Surrogate-model predictions

A complex of Sn at a Hf site and a Ti_Hf substitution in polar orthorhombic HfO2 was studied in ML-HSE06 (remark: shallow levels aren't counted), where its thermodynamic charge transition level (0/-1) from the valence band equals 3.75 eV.